Crystal & Symmetry & Theory & Remark & Estimated Eg [eV] \\
\hline
Bi3Sb2S & C2/m & ML-hybrid DFT (HSE06) & - & 0.0 \\
MgCu2Sb2 & I4/mmm & ML-hybrid DFT (HSE06) & - & 0.0 \\
B4H4O8 & P21/c & ML-hybrid DFT (HSE06) & - & 8.4 \\
NiSO3·5H2O & P1 & an ML model of an optimally tuned hybrid with spin-orbit coupling & - & 7.7 \\
LiPbBiCl6 & P-31c & ML-hybrid DFT (HSE06) & - & 4.0 \\
TlMo3Se3 & P63/m & ML-GW (G0W0@HSE06) & - & 0.3 \\
Ga15PN16 & P63mc & ML-HSE06+D3 & - & 1.7 \\
RbCa3HoPbS6 & P-421m & ML-DD-RSH-CAM with spin-orbit coupling & 4f levels left out & 2.7 \\
LiIn14Sn2Bi7 & P-1 & ML-hybrid DFT (HSE06) & - & 0.0 \\
Be2V(PO4)2 & P-3 & ML-hybrid DFT (HSE06) & - & 4.5 \\
LiSb2O6 & C2/c & ML-hybrid DFT (HSE06) & - & 1.8 \\
HfCuGa & P321 & ML-hybrid DFT (HSE06) & - & 0.0 \\
ordered Rb0.5K1.5NaBi & P3m1 & ML-DD-RSH-CAM with spin-orbit coupling & - & 0.6 \\
B11H11IN2O4 & P21 & ML-hybrid DFT (HSE06) & - & 4.3 \\
K3LiOs2O9 & P63/mmc & ML-hybrid DFT (HSE06) & - & 1.1 \\
Cs2La2(IrO3)(OsO3)Br4 & Pm & an ML model of an optimally tuned hybrid with spin-orbit coupling & - & 2.6 \\